Estimated by a model fitted to DFT

At the estimated r²SCAN+rVV10 level, a film of cubic TiC(100) on cubic InAs(100) (remark: this method failed a lab check: work of separation) shows an interface separation energy of 1.06 J/m^2.

According to estimated r²SCAN+rVV10, Im-3m Ta(100) on Pm-3m Sr3BiN(100) (remark: this method failed a lab check: work of separation) has an interface separation energy of 1.53 J/m^2.

At the estimated r²SCAN+rVV10 level, a film of α-Pa(110) on orthorhombic Sb₂S₃(100) (remark: this method failed a lab check: work of separation) shows an interface separation energy of 3.29 J/m^2.

According to estimated r²SCAN+rVV10, a film of cubic MgAl₂O₄(100) on tetragonal Ga₂AsP(001) [zincblende (100)] has an interface separation energy of 2.04 J/m^2.

At the estimated r²SCAN+rVV10 level, a film of fcc Rh(111) on tetragonal SrWO₄(001) (remark: this method failed a lab check: work of separation) shows an interface separation energy of 0.87 J/m^2.

According to estimated r²SCAN+rVV10, a film of tetragonal ZrO₂(101) on orthorhombic CaSO₄(100) has an interface separation energy of 1.02 J/m^2.

At the estimated r²SCAN+rVV10 level, P42/mnm MgTa2O6(100) on Fm-3m SnTe(100) shows an interface separation energy of 0.56 J/m^2.

At the estimated r²SCAN+rVV10 level, a film of trigonal MgI₂(0001) on monoclinic Cu₂SiS₃(010) shows an interface separation energy of 0.2 J/m^2.

According to estimated r²SCAN+rVV10, CuPd(110) in contact with NaTaO₃(120) (remark: this method failed a lab check: a work of adhesion's change between two substrates) has a work of interfacial separation per unit area of 0.78 J/m^2.

According to estimated r²SCAN+rVV10, La(111) on OsB2(210) (ruthenium diboride structure) (remark: this method has passed no lab check, and failed one on pairs that react) has a work of interfacial separation per unit area of 3.2 J/m^2.

At the estimated r²SCAN+rVV10 level, a film of monoclinic Ta₂Te₃(201̄) on B2 TbMg(111) shows an interface separation energy of 1.73 J/m^2.

At the estimated r²SCAN+rVV10 level, Imm2 SrSi6N8(110) on C2/c Lu2SiO5(20-1) shows an interface separation energy of 2.31 J/m^2.

According to estimated r²SCAN+rVV10, Ru(0001) in contact with Ni₂B(112) (remark: this method has passed no lab check, and failed one on pairs that react) has a work of interfacial separation per unit area of 4.72 J/m^2.

At the estimated r²SCAN+rVV10 level, a film of cubic SrTl(111) on hexagonal Zr(101̄1) shows an interface separation energy of 2.05 J/m^2.

According to estimated r²SCAN+rVV10, a film of cubic NiAl(110) on tetragonal NbAs(101) has an interface separation energy of 2.61 J/m^2.

According to estimated r²SCAN+rVV10, a film of orthorhombic CrB(111) on trigonal Sc₂C(011̄1) has an interface separation energy of 3.53 J/m^2.

According to estimated r²SCAN+rVV10, a film of hexagonal NbB₂(0001) on fcc Cu(100) has an interface separation energy of 4.16 J/m^2.

At the estimated r²SCAN+rVV10 level, P63/mmc Ti3AlC2(0001) on Pm-3m NdZn(111) shows an interface separation energy of 3.21 J/m^2.

At the estimated r²SCAN+rVV10 level, a film of tetragonal CuGaTe₂(110) on rhombohedral Sr₂NBr(101̄4) shows an interface separation energy of 0.68 J/m^2.

At the estimated r²SCAN+rVV10 level, a film of cubic YP(100) on hcp Os(0001) shows an interface separation energy of 2.7 J/m^2.

According to estimated r²SCAN+rVV10, a film of hexagonal WN(101̄0) on TaN(112̄0) [P6̄2m] has an interface separation energy of 2.93 J/m^2.

At the estimated r²SCAN+rVV10 level, CuAu(101) in contact with IrO₂(101) (remark: this method has passed no lab check, and failed one on pairs that react) shows a work of interfacial separation per unit area of 1.8 J/m^2.

At the estimated r²SCAN+rVV10 level, a film of hexagonal Sc₅Si₃(0001) on fluorite-type RaF₂(111) (remark: this method failed a lab check: work of separation) shows an interface separation energy of 1.4 J/m^2.

According to estimated r²SCAN+rVV10, a film of rhombohedral Y₂C(101̄4) on hexagonal Hf(0001) has an interface separation energy of 2.38 J/m^2.